Surrogate-model predictions

wurtzite GaN in P63mc, Ba on Ga's site next to Zn on Ga's site / ML-predicted HSE / pair binding energy (Ba_Ga (q = 0) + Zn_Ga (q = -1) -> (Ba_Ga-Zn_Ga) (q = -1), positive means attraction) 0.43 eV
tetragonal strontium titanate, Nb_Sr-La_Ti / ML-estimated HSE / pair binding energy (neutral defects, positive means attraction) 3.03 eV
anatase titanium dioxide, Ta_Ti-Si_Ti / ML-HSE / pair binding energy (Si_Ti (q = 0) + Ta_Ti (q = +1) -> (Si_Ti-Ta_Ti) (q = +1), positive means attraction) 0.06 eV
beta-gallium oxide in C2/m, monoclinic, As_O-As_Ga / ML-estimated HSE / pair binding energy (As_Ga (q = +2) + As_O (q = +5) -> (As_Ga-As_O) (q = +7), positive means attraction) -2.14 eV
zinc telluride, Ti_Zn-Al_Zn / ML-predicted HSE (remark: shallow levels aren't counted) / triple donor level (3+/2+) above Ev 0.12 eV
cubic diamond (carbon), Na_i-V_C / ML-predicted HSE / pair binding energy (V_C (q = -2) + Na_i (q = +1) + e⁻ -> (V_C-Na_i) (q = -2), positive means attraction) 6.68 eV
rutile tin dioxide, Ge_Sn-Ag_Sn / ML-estimated HSE (remark: shallow levels aren't counted) / acceptor level (0/1-) above Ev 1.05 eV
monoclinic hafnium oxide in P21/c, monoclinic, Cr_i-Cr_i / surrogate HSE / pair binding energy (EF at midgap, positive means attraction) 0.37 eV